Q: What does ML-r2SCAN meta-GGA give for orthorhombic LuNb₈In₂Ga₂B₁₆ (Pmmm)?
A: The bulk modulus B is 189 GPa.

Q: What does ML-r2SCAN+rVV10 with HSE06 band edges give for tetragonal MoSi₂(001) deposited on monoclinic LuTaO₄(010) (remark: this method failed a lab check)?
A: The n-type Schottky barrier height is 0.71 eV.

Task: estimate the ML-r2SCAN meta-GGA result for tungsten dissolved at low concentration in hexagonal Zr (zirconium) (P6₃/mmc).
Answer: enthalpy of solution from the pure element 1.41 eV

Task: estimate the ML-r2SCAN meta-GGA result for tetragonal ZrScInO₆ (P4₂/mnm) (temperature: 300).
Answer: average lattice thermal conductivity κL at room temperature without isotope scattering (Boltzmann transport equation, r2SCAN) 7.8 W m⁻¹ K⁻¹